## BaSrTmCu3O7 (space group #5)
ML-r2SCAN results
resistivity times mean free path along best axis: 22.7 ×10⁻¹⁶ Ω m²

## CaSc14Ta7Si14AgRh35 (space group #47)
ML-r2SCAN results
resistivity times mean free path along best axis: 11.6 ×10⁻¹⁶ Ω m²

## Sr3Ni4Ge4 (space group #71)
ML-r2SCAN results
resistivity times mean free path along best axis: 12.0 ×10⁻¹⁶ Ω m²

## Ca2Pd4Zn5 (space group #69)
ML-r2SCAN results
resistivity times mean free path along best axis: 13.2 ×10⁻¹⁶ Ω m²